Approximate values from a learned model:

compound	symmetry	theory	ΔHf [eV atom⁻¹]
(CH4)2SO3·H2O	No. 14	ML-r2SCAN+rVV10	-0.67
Ba6AsP3	R3	ML-r2SCAN	-1.19
Ga2GeS	I-42d	ML-HSE06	-0.37
Y3RhPt2	No. 12	ML-r2SCAN	-1.13
Ta2Pd3S8	No. 148	ML-r2SCAN	-0.76
La6Mg28Cd2CoPbO42	No. 139	ML-r2SCANh	-2.86
ZrAu3	No. 51	ML-r2SCAN	-0.50
TiAu4Ga5	No. 123	ML-r2SCAN	-0.19